InAlP2(110)/NbGe2 interface; ML-r²SCAN; specific interface energy γi 1.10 J/m²
3C-SiC(001)/PtCoO2 interface; ML-r²SCAN; specific interface energy γi -2.74 J/m²